Predictions of a model fitted to DFT for possibly hypothetical materials:

When CH₅FO₄AsSc (space group P2₁2₁2₁) is calculated with ML-r2SCAN+rVV10 shifted to the HSE06 gap, the n at 589 nm is 1.7. When CuPt₂Zn₂ intermetallic (space group C2/m) is calculated with ML-DFT (r2SCAN), the optical reflectivity R at 650 nm is 63 %. When RbAgSn2Br6 (space group R3) is calculated with ML-r2SCAN+rVV10, the hole eff. mass (ab plane) is 0.6 m0. When CaNi2 (space group P63/mmc) is calculated with ML-DFT (r2SCAN), the minimum unscreened ħω_p over polarizations is 2.6 eV. We ran ML-r2SCAN+rVV10 on BiAsTe (space group Pnma) and found that its single-crystal elastic constant C66 is 28 GPa. When Ca2CuTiO6 (space group R-3) (at 300 K) is calculated with ML-r2SCAN+U, the heat capacity at constant volume (Cv) is 3.0 MJ/(m³ K). We ran ML-DFT (r2SCAN) on the sodium tungsten nitride Na₆WN₄ (space group P4₂/nmc) (absolute temperature 300 K) and found that its median speed of heat-carrying phonons is 2.9 km/s. We ran ML-DFT (r2SCAN) on the iron cobalt tantalum boride Fe₂Co₇Ta₂B₈ (space group Imm2) and found that its ferromagnetic stabilization energy relative to the lowest competing magnetic order is -2 meV per magnetic atom. When Hf₄C₂Te (space group R3̄m) is calculated with ML-DFT (r2SCAN), the imaginary part of the dielectric function at 633 nm is 14. When La2Sn2BiAsAt4 (space group R3m) is calculated with ML-r2SCAN+rVV10, the dip position in the reflection spectrum is 528 nm. When CeTmN₂I (space group P2₁/m) is calculated with ML-r2SCAN+rVV10 shifted to the HSE06 gap, the Δn (long-wavelength limit) is 0.21. We ran ML-DFT (r2SCAN) on IrScFe₄ intermetallic (space group P3̄m1) and found that its estimated band gap with SOC is 0.0 eV.